Calculated results with some random noise added

When the Mg–Ca complex (Mg_Hf–Ca_Hf) in monoclinic HfO2 (space group P21/c) is calculated with approximate HSE (remark: Ca_Hf–Mg_Hf(-4) may not be converged), the binding energy for Fermi energy at mid-gap (positive = bound) is -0.96 eV.
We ran approximate HSE on the vacancy–Ca complex (Va_Ga–Ca_Ga) in GaN (remark: Ca_Ga–v_Ga(+2) can rearrange into a lower defect; the host may rearrange around Ca_Ga–v_Ga(+2); Ca_Ga–v_Ga can rearrange into a lower defect) and found that its binding energy for Ca_Ga^+ + Va_Ga^+ → (Ca_Ga–Va_Ga)^2+ (positive = bound) is 2.56 eV.
When the O–Cl complex (O_i–Cl_C) in 4H-SiC (space group P63mc) is calculated with approximate HSE, the binding energy for neutral pair from neutral constituents (positive = bound) is 3.26 eV.
We ran approximate HSE on the vacancy–Hf complex (Va_O–Hf_Zr) in baddeleyite (ZrO2) and found that its (−/0) defect level above the top of the valence band is 4.71 eV.